Machine-learning estimates for possibly hypothetical materials (not first-principles results)

According to ML-r2SCAN+U, monoclinic GeLi2MnO4 (#7) has a formation energy of -2.17 eV per atom.
At the ML-r²SCAN level, Sc4MnSn8 (Pmm2) shows a formation energy of -0.40 eV per atom.
At the ML-r²SCAN level, C2H7Al7N2ICl (P21/c) shows a formation energy of -0.57 eV per atom.
At the ML-r2SCAN+U level, monoclinic CrF15Fr2K4Mn2 (#15) shows a formation energy of -3.03 eV per atom.
According to ML-r²SCAN, monoclinic Al2Gd4O9 has a formation energy of -3.62 eV per atom.
At the ML-r2SCAN+rVV10 level, trigonal Ga12Ge3Mo2Sb6Se11 (#162) shows a formation energy of -0.41 eV per atom.
According to ML-r²SCAN, triclinic Al3Fe3Ge2 (#2) has a formation energy of -0.06 eV per atom.
According to ML-r²SCAN, orthorhombic MoN4Zr2 (#62) has a formation energy of -1.31 eV per atom.
At the ML-r²SCAN level, monoclinic N3S3Ti4Zr2 (#15) shows a formation energy of -1.77 eV per atom.
At the ML-r2SCAN+rVV10 level, trigonal HfO7Ta2 (#164) shows a formation energy of -3.18 eV per atom.
According to ML-r2SCAN+rVV10, tetragonal cobalt metastannate (CoSnO3) (#99) has a formation energy of -1.52 eV per atom.
According to ML-r2SCAN+rVV10, monoclinic N6Pr5U (#12) has a formation energy of -1.66 eV per atom.
At the ML-HSE06 level, cubic MgNi3O4 (#221) shows a formation energy of -1.72 eV per atom.
At the ML-r2SCAN+U level, monoclinic Cu2NiO5Si (#15) shows a formation energy of -1.63 eV per atom.
According to ML-r2SCAN+U, tetragonal CuO2Pd (#141) has a formation energy of -0.71 eV per atom.
According to ML-r²SCAN, rhombohedral Li3Sc5Te8 (#166) has a formation energy of -1.38 eV per atom.